Neural-network predictions for possibly hypothetical materials (not simulated directly):

- In1 Mo1 O4 Zn1 (space group Imma, orthorhombic): ML-r2SCAN+U average electron effective mass 0.31 m₀
- As1 Na1 O6 Se1 (space group P312, trigonal): ML-r2SCAN average electron effective mass 0.61 m₀
- Cs4 Mn1 Mo4 Te15 (space group C2/c, monoclinic): ML-r2SCAN+U average electron effective mass 3.6 m₀
- FrAsCl6 (space group C2/c): ML-r2SCAN+rVV10 average electron effective mass 1.50 m₀
- Au1 Bi1 Ca1 Se1 Te2 (space group Cmcm, orthorhombic): ML-r2SCAN+rVV10 average electron effective mass 0.245 m₀
- Ag1 Li1 Lu2 Mg8 S12 (space group C2, monoclinic): ML-r2SCAN+rVV10 average electron effective mass 0.55 m₀
- Cu6Zn3As4S12 (space group R3): ML-r2SCAN average electron effective mass 0.83 m₀
- C6H12ClNO3 (space group P21, monoclinic): ML-r2SCAN+rVV10 average electron effective mass 6.5 m₀
- Ca1 Co1 H6 Na1 (space group P3, trigonal): ML-r2SCAN average electron effective mass 1.04 m₀
- ZrInIO6 (space group P-31c): ML-r2SCAN average electron effective mass 0.68 m₀
- BaSr2CaAs4O14 (space group P-1): ML-r2SCAN average electron effective mass 0.51 m₀
- Ca2 Ir1 O6 V1 (space group Cm, monoclinic): ML-r2SCAN+U average electron effective mass 2.08 m₀
- Cr1 Cs1 F6 Mg1 (space group P-31c, trigonal): ML-r2SCAN+U average electron effective mass 29 m₀
- Br4 Fr1 Tl3 (space group Cmmm, orthorhombic): ML-r2SCAN+rVV10 average electron effective mass 0.39 m₀
- Li1 Mo3 O8 (space group C2/m, monoclinic): ML-r2SCAN average electron effective mass 2.36 m₀
- Ag2 O1 S2 Sn1 (space group Cmc21, orthorhombic): ML-r2SCAN+rVV10 average electron effective mass 0.178 m₀
- FrNaLi2Ag2I6 (space group P2): ML-r2SCAN+rVV10 average electron effective mass 0.33 m₀
- Na2 Te6 U1 Y2 (space group P-1, triclinic): ML-r2SCAN+rVV10 average electron effective mass 7.6 m₀
- C4H20MnN2O10S2 (space group P-1, triclinic): ML-r2SCAN+U+rVV10 average electron effective mass 0.90 m₀
- C4H2N5NaO (space group P21/c, monoclinic): ML-r2SCAN+rVV10 average electron effective mass 8.7 m₀
- Hg1 K1 Li1 Se2 (space group I-4m2, tetragonal): ML-r2SCAN+rVV10 average electron effective mass 0.169 m₀
- Mg3Mn(BF4)8 (space group C2/m): ML-r2SCAN+rVV10 average electron effective mass 8.1 m₀
- C9H10BrNO4S (space group P-1, triclinic): ML-r2SCAN, without spin-orbit coupling, over all directions average electron effective mass 6.9 m₀
- Cd(BF4)2 (space group C2/m): ML-r2SCAN average electron effective mass 0.81 m₀
- MnC10O2N8H8 (space group P-1, triclinic): ML-r2SCAN+rVV10 average electron effective mass 5.0 m₀
- SbLiV2I8 (space group P-3): ML-r2SCAN+U+rVV10 average electron effective mass 3.3 m₀
- Ba1 Cu1 F7 V1 (space group C2, monoclinic): ML-r2SCAN+U average electron effective mass 17.8 m₀
- Li4CrSbO6 (space group C2): ML-r2SCAN+U average electron effective mass 0.93 m₀
- As2 O6 Sn1 (space group P-31m, trigonal): ML-r2SCAN+U average electron effective mass 0.36 m₀
- LiPuFeGeF11 (space group Cmcm): ML-r2SCAN average electron effective mass 17.7 m₀
- O8 P2 Ra1 Zr1 (space group P-3, trigonal): ML-r2SCAN average electron effective mass 2.43 m₀
- Co1 Cs2 Fe2 O7 Sb2 (space group Cmcm, orthorhombic): ML-r2SCAN+U average electron effective mass 1.55 m₀